Properties predicted by machine learning (not calculations).

We ran ML-r²SCAN+rVV10 on S2O5F2 in P-421c and found that its m_e* is 0.71 m_0. When Sr2B2GeO7 in Pmc21 is calculated with ML-r2SCAN, the m_e* is 0.56 m_0.